README: all listed values are machine-learned estimates of what the stated method would give and should not be cited as calculations or measurements. Some random noise has been added.

Turning to a single Ag interstitial and an interstitial Hf atom in adjacent positions in the zinc-blende BAs lattice, the ML-estimated HSE06 pairing energy (isolated neutral defects minus neutral pair, positive if bound) amounts to about 1.4 eV.
The ML-estimated HSE06 functional places the defect-pair binding energy for substitutional Si on the Sn site with an extra S atom between lattice sites as its nearest neighbour in SnO (P4/nmm) (remark: all defects neutral) at 2.0 eV.
With exchange and correlation described by ML-estimated HSE06, the binding energy (energy released when two neutral defects form a neutral pair) for Mo on the Ga sublattice adjacent to Y on the Ga sublattice in zinc-blende GaP is about 0.28 eV.
For the neutral binding energy (referenced to the two isolated neutral defects, positive if pairing is favoured) for an interstitial Nb atom and the N_P substitutional defect in adjacent positions in the GaP (F-43m) lattice, the ML-estimated HSE06 value is 0.8 eV.
The ML-estimated HSE06 binding energy (cost of moving the two defects far apart, all species neutral) for an extra W atom between lattice sites and one Na atom in an interstitial position on neighbouring sites in tetragonal SrTiO3 is 0.92 eV.
Applied to an extra Hf atom between lattice sites immediately neighbouring P occupying one O site in Al2O3 (C2/m), ML-estimated HSE06 gives the binding energy (neutral pair relative to its separate neutral parts, positive if bound) as about 5.36 eV.
